* Ta3Ti22V9N10 [P-6m2]: ML-r2SCAN cohesive energy per atom 5.86 eV per atom
* Ba4GeAs4 [P2_1]: ML-r2SCAN+rVV10 cohesive energy per atom 3.98 eV per atom
* Pt3Bi2S2 [C2/m]: ML-r2SCAN+rVV10 cohesive energy per atom 4.52 eV per atom
* Zr2Pd6P [Fm-3m]: ML-r2SCAN cohesive energy per atom 5.11 eV per atom
* Sr3ZrN3H [Cmcm]: ML-r2SCAN+rVV10 cohesive energy per atom 4.76 eV per atom
* Ba5In2N3Sn [P-6m2]: ML-r2SCAN cohesive energy per atom 3.60 eV per atom
* Rh3Pb7Se12 [Cm]: ML-r2SCAN cohesive energy per atom 3.51 eV per atom
* TiSiMoO6 [Pm]: ML-r2SCAN cohesive energy per atom 6.30 eV per atom
* Y4InSbS9 [Aea2]: ML-r2SCAN cohesive energy per atom 4.97 eV per atom
* Mg8Hg3MoAsTe11 [P1]: ML-r2SCAN+rVV10 cohesive energy per atom 2.79 eV per atom
* Hf2Mg6P [R-3m]: ML-r2SCAN cohesive energy per atom 3.12 eV per atom
* CsSnFe [P6_3mc]: ML-r2SCAN cohesive energy per atom 2.80 eV per atom